Approximate values from a learned model for materials that may not exist:

[ML-r2SCAN] O2TiV (P4/mmm, No. 123), Ti–V antisite pair, charge: 0: antisite pair formation energy (nearby sites) = 0.27 eV
[an ML model of a dielectric-dependent hybrid + spin-orbit coupling] Sr0.5Pb0.5SnO3/K0.5Ag0.5NbO3 on Sr0.5Pb0.5SnO3(001) (remark: this method failed a lab check): CBO (K0.5Ag0.5NbO3 relative to Sr0.5Pb0.5SnO3) = -0.71 eV
[ML-r2SCAN] LaO4V (I4_1/a, No. 88): effective mass of a hole (m*h) = 3.2 mₑ
[ML-r2SCAN+rVV10] amorphous Zr59Bi41 oxide (remark: a learned potential made the glass): volumetric mass density = 6.84 g/cm^3
[ML-DD-RSH-CAM] O9V2Zn4 (P2_1, No. 4), point defect Mo_V (remark: further charges may be stable): (1+/0) level relative to the valence band maximum = 3.93 eV
[ML-r2SCAN] film of crystalline Ti3ZrC4 on alumina (remark: a learned potential made the glass): unrelaxed W_sep = 1.54 J m-2
[ML-r2SCAN and r2SCAN+rVV10] Cs2Sb7Tl (P-1, No. 2): εs = 13.2
[ML-HSE06] CuIn4Nb5O20 (P-1): predicted energy band gap = 2.19 eV
[ML-r2SCAN+U] CoGa4GeO8 (P1, No. 1): incompressibility = 138 GPa
[ML-r2SCAN] CrPd3 (P6_3/mmc, No. 194) (remark: without LO-TO splitting): maximum zone-center phonon frequency (no LO-TO splitting) = 225 cm^-1
[ML-r2SCAN+rVV10] CsLi4UP2Se9 (Pm-3m) (remark: without LO-TO splitting): maximum zone-center phonon frequency (no LO-TO splitting) = 429 cm^-1
[an ML model of the study of a defect (r2SCAN, against HSE06's band edges, with one trapped carrier's self-interaction removed)] Ag3AsS4 (Pmn2_1, No. 31), point defect H_i (remark: further charges may be stable): E_form (mid-gap Fermi level, growth conditions favoring the defect) = 1.13 eV